| Formula | Symmetry | Functional | Predicted E_g [eV] |
|---|---|---|---|
| NaHg2GaF8 | P2/m | ML-r2SCAN | 2.56 |
| Au8Al2Si | Immm | ML-r2SCAN | 0.00 |
| MgTa3B8 | #191 | ML-r2SCAN | 0.00 |
| Rb2PbGe | #5 | ML-r2SCAN | 0.94 |
| Al4Ni8Pd5Pt6 | #127 | ML-r2SCAN | 0.00 |
| FeCu17S15 | #156 | ML-r2SCAN | 0.00 |
| Cs2PbCaI6 | #225 | ML-r2SCAN+rVV10 | 3.45 |
| Mg2PdSe4 | #12 | ML-r2SCAN | 0.04 |